Estimated by a model fitted to DFT

{"formula": "film of I4/m Ti4O5(100) on I4/mmm Sr4P2O(110)", "xc": "ML-estimated r2SCAN+rVV10", "remark": "this method failed a lab check: work of separation", "work of separation [J/m²]": 0.94}
{"formula": "Cmcm CaTi2O4(001) on R-3m PtCoO2(11-20)", "xc": "ML-estimated r2SCAN+rVV10", "work of separation [J/m²]": 3.14}
{"formula": "film of Pm-3m Ti3InN(110) on P21/m HfSe3(10-1)", "xc": "ML-estimated r2SCAN+rVV10", "remark": "this method failed a lab check: work of separation", "work of separation [J/m²]": 3.66}
{"formula": "P-3m1 SiTe2(0001) on Pm-3m LaPd3(110)", "xc": "ML-estimated r2SCAN+rVV10", "work of separation [J/m²]": 1.88}
{"formula": "film of Pnma GdAlO3(001) on F-43m LuNiSb(110)", "xc": "ML-estimated r2SCAN+rVV10", "work of separation [J/m²]": 1.15}
{"formula": "film of P-62m Pd2Si(0001) on I41/amd Sn(110)", "xc": "ML-estimated r2SCAN+rVV10", "work of separation [J/m²]": 2.14}
{"formula": "film of R-3m CsICl2(10-11) on I4/mmm La2O2Te(103)", "xc": "ML-estimated r2SCAN+rVV10", "work of separation [J/m²]": 1.06}
{"formula": "Pt3Sn(111) on a molybdenum disilicide-type WSi2(110) substrate", "xc": "ML-estimated r2SCAN+rVV10", "remark": "this method has passed no lab check, and failed one on pairs that react", "work of separation [J/m²]": 3.62}
{"formula": "film of Cmcm TaB(010) on R-3m SnSb2Te4(0001)", "xc": "ML-estimated r2SCAN+rVV10", "remark": "this method failed a lab check: work of separation", "work of separation [J/m²]": 2.88}
{"formula": "Fm-3m Co2MnGa(110) on F-43m GaAs(110)", "xc": "ML-estimated r2SCAN+rVV10", "remark": "this method failed a lab check: work of separation", "work of separation [J/m²]": 2.22}
{"formula": "film of I4/mcm AgAuF4(112) on R-3m RbLuS2(0001)", "xc": "ML-estimated r2SCAN+rVV10", "work of separation [J/m²]": 0.68}
{"formula": "film of I4/m Nb21S8(100) on P-62m Pd2Si(0001)", "xc": "ML-estimated r2SCAN+rVV10", "work of separation [J/m²]": 3.05}
{"formula": "film of I4/mcm Pt3Ge(101) on Pm-3m ScPt3(111)", "xc": "ML-estimated r2SCAN+rVV10", "work of separation [J/m²]": 3.83}
{"formula": "film of P4/mmm NbIr(110) on Pnma HfSi(001)", "xc": "ML-estimated r2SCAN+rVV10", "work of separation [J/m²]": 3.97}
{"formula": "film of Cmcm NbB(001) on Fddd TiSi2(010)", "xc": "ML-estimated r2SCAN+rVV10", "work of separation [J/m²]": 3.99}
{"formula": "film of Cmcm ZrSi(001) on P-3m1 Sc2C(0001)", "xc": "ML-estimated r2SCAN+rVV10", "work of separation [J/m²]": 2.4}